Crystal, Space group, System, Method, Result
cubic Ti, "Im-3m, cubic", Hg in dilute solid solution, ML-DFT (r2SCAN), E_sol relative to the pure solute element -0.3 eV
tetragonal Pd₃NiSc₄, "P4/mmm, tetragonal", -, ML-DFT (r2SCAN), shear elastic modulus 41 GPa
tetragonal CuGa₂Ba(100) surface, "I4/mmm, tetragonal", -, ML-DFT (r2SCAN), γ_surf 0.6 J/m²
orthorhombic Ba₉Ag₂Y₃, "Immm, orthorhombic", -, ML-DFT (r2SCAN), plasma energy ħω_p 1.4 eV
monoclinic Ti₂Hf₂YN₃, "Cm, monoclinic", -, ML-DFT (r2SCAN), shear elastic modulus 114 GPa
cubic TiPtGe(110)/orthorhombic GeAsSe(001) stack, -, -, ML-r2SCAN+rVV10 with HSE06 band edges, VBO (TiPtGe − GeAsSe) 1.0 eV
hexagonal GaNiSr(11-22) surface, "P-6m2, hexagonal", -, ML-DFT (r2SCAN), γ_surf 0.8 J/m²
cubic MgMn₃N, "Pm-3m, cubic", "V_Mn⁰, Mn-rich", ML-DFT (r2SCAN), defect formation energy 1.1 eV